Surrogate-model predictions

Within surrogate r2SCAN+rVV10, rhombohedral Bi₂Te₂S (0001) covered by tetragonal ZrO₂ (001) is found to have an ideal work of separation (W_sep) of 0.32 J m-2.
Within surrogate r2SCAN+rVV10, Nb (110) deposited on Mo₂B (101) (CuAl2 type) (remark: this method has passed no lab check, and failed one on pairs that react) is found to have a separation work of 4.96 J m-2.
Within surrogate r2SCAN+rVV10, F-43m BeS(110) on P213 RuGe(110) is found to have an ideal work of separation (W_sep) of 1.16 J m-2.
orthorhombic PtGe₂ (010) covered by tetragonal V₃B₂ (201) was studied in surrogate r2SCAN+rVV10, where its ideal work of separation (W_sep) equals 3.2 J m-2.
Within surrogate r2SCAN+rVV10, R-3c Zr3O(10-11) on Pnma Cr3C2(001) is found to have an ideal work of separation (W_sep) of 3.92 J m-2.
rhombohedral CaCO₃ (101̄1) covered by delafossite PtCoO₂ (0001) was studied in surrogate r2SCAN+rVV10 (remark: this method failed a lab check: work of separation), where its ideal work of separation (W_sep) equals 1.54 J m-2.
Cmcm ScGe2(021) on Fm-3m Ag(110) was studied in surrogate r2SCAN+rVV10, where its ideal work of separation (W_sep) equals 1.95 J m-2.
Within surrogate r2SCAN+rVV10, CsCl-type TlCl (110) covered by monoclinic Al₂O₃ (100) is found to have an ideal work of separation (W_sep) of 0.6 J m-2.
Within surrogate r2SCAN+rVV10, ferroelectric orthorhombic HfO₂ (100) covered by orthorhombic NiGe (001) (remark: this method failed a lab check: work of separation) is found to have an ideal work of separation (W_sep) of 0.91 J m-2.
orthorhombic PtSi (101) covered by trigonal ZrTe₂ (0001) was studied in surrogate r2SCAN+rVV10, where its ideal work of separation (W_sep) equals 0.8 J m-2.
P213 RuSi(110) on Fm-3m CdF2(110) was studied in surrogate r2SCAN+rVV10, where its ideal work of separation (W_sep) equals 1.33 J m-2.
Within surrogate r2SCAN+rVV10, antifluorite Li₂O (111) covered by trigonal Ta₂C (0001) (remark: this method failed a lab check: work of separation) is found to have an ideal work of separation (W_sep) of 1.99 J m-2.